Neural-network predictions for known or invented materials (not simulated directly)

We ran ML-r2SCAN on SnIr2La4Ge [P-6m2, hexagonal] and found that its C44 is 19.4 GPa.
When BiInNb3Ta3 [Cm, monoclinic] is calculated with ML-r2SCAN, the C44 is 46.8 GPa.